Machine-learning estimates, not calculations

V6Si5(110) [Ibam] grown on Zn(10-10) [P63/mmc] by estimated r²SCAN+rVV10 -> interfacial work of separation 2.7 J m⁻²
P-62m Pd2Si(10-10) on R-3m SrSn2As2(0001) by estimated r²SCAN+rVV10 -> interfacial work of separation 1.2 J m⁻²
Cmcm LaRh(111) on Fm-3m Ir2P(100) by estimated r²SCAN+rVV10 -> interfacial work of separation 3.8 J m⁻²
R-3m PtCoO2(01-12) on Pm-3m TmTl(111) by estimated r²SCAN+rVV10 -> interfacial work of separation 3.2 J m⁻²